Calculated results with some random noise added

α-Al2O3, Ti on Al's site next to Y on Al's site by approximate HSE06 → neutral binding energy 0.36 eV
hafnon (HfSiO4), substitutional N on the O site with Si at a site normally held by Hf as its nearest neighbour by approximate HSE06 → complex binding energy for total charge +3 4.49 eV
4H-SiC, Be atom occupying a Si site paired with a S atom occupying a C site by approximate HSE06 → charge-neutral pair binding energy 7.17 eV
wurtzite ZnO [P63mc], Sn_Zn substitutional defect and Sn occupying one Zn site on neighbouring sites by approximate HSE06 (remark: at or just beyond a band edge in HSE06) → ε(+2/0) − E_V 2.65 eV
zinc-blende GaAs [F-43m], Ga atom occupying an As site by approximate HSE06 → 0/-1 thermodynamic level (from VBM) 0.31 eV
diamond cubic Si, complex of platinum substituting for silicon and antimony substituting for silicon by approximate HSE06 → binding energy for Pt_Si(-1) + Sb_Si(+1) + e⁻ → Pt_Si–Sb_Si(-1) 1.11 eV
HfZrO4 [Pc], nearest-neighbour pair of the O monovacancy and Ga occupying one Hf site, an ordered alloy by approximate HSE06 → binding energy of the -1 complex 1.56 eV
rutile GeO2 [P42/mnm], O vacancy paired with the O vacancy by approximate HSE06 → binding energy of the pair in charge state +2 1.8 eV